Machine-learning estimates for known or invented materials (not calculations):

| crystal | symmetry | case | functional | remark | result |
|---|---|---|---|---|---|
| Li3Te2 | Pnma, No. 62 | - | ML-r2SCAN | - | formation energy -1.02 eV per atom |
| BaSn2Co2ThO8 | P4/mmm, No. 123 | (001) surface plane | ML-r2SCAN | - | surface formation energy 0.71 J/m2 |
| CaGeS3 | Pnma, No. 62 | germanium interstitial | ML-r2SCAN with HSE06 band edges | further charges may be stable | ε(+/0) − Ev 1.34 eV |
| InAs/Hg0.125Zn0.5625Cd0.1875Mg0.125Se heterojunction on a (110) In0.375Al0.625Sb substrate | - | - | ML-HSE06 + spin-orbit coupling | this method failed a lab check | barrier height for electrons going from InAs to Hg0.125Zn0.5625Cd0.1875Mg0.125Se 0.38 eV |
| C17H12I2N2O2 | C2 | - | ML-r2SCAN+rVV10 | - | average electron effective mass 6.1 m_e |
| Fe2OsAl | F-43m, No. 216 | (110) surface plane | ML-r2SCAN | - | electron work function 4.83 eV |
| YInB2O6 | P21, No. 4 | - | ML-r2SCANh | without LO-TO splitting | top zone-centre optical mode 1352 1/cm |
| CuAlS2(110)/Sb2S3(100) junction | - | - | ML-r2SCAN+rVV10 | this method failed a lab check | work per unit area to separate the interface into two free surfaces 0.35 J/m2 |
| Sc7B8N2H2 | R3m, No. 160 | - | ML-r2SCAN | - | room-temperature resistivity 21.9 uOhm cm |
| Ca2In on ZnO(000-1) | - | - | ML-r2SCAN | - | interfacial energy -3.36 J/m2 |
| NaSbF6 | I4/m | - | ML-r2SCAN, quasi-harmonic to first order | - | r²SCAN orientation-averaged coefficient of linear thermal expansion at 300 K 31.4 ×10⁻⁶ K⁻¹ |
| KCuPu2S4 | Cmcm, No. 63 | - | ML-r2SCAN+rVV10 | - | incompressibility 55 GPa |
| P4/mmm CuAu(001) on R-3 CaSnF6(11-20), fit 2 | - | - | ML-r2SCAN+rVV10 with HSE06 band edges | this method failed a lab check | barrier height ΦBn 1.01 eV |
| CaCdSiS4 | Ama2 | - | ML-r2SCAN+rVV10 | - | low-frequency dielectric constant 11.4 |
| Cu(111) on a TiO2(101) (anatase structure) substrate | - | - | ML-r2SCAN+rVV10 with HSE06 band edges | - | barrier height ΦBn 0.15 eV |
| La7Ag2Te2 | Imm2, No. 44 | - | ML-r2SCAN, from the Fermi surface | - | average plasma frequency 1.77 eV |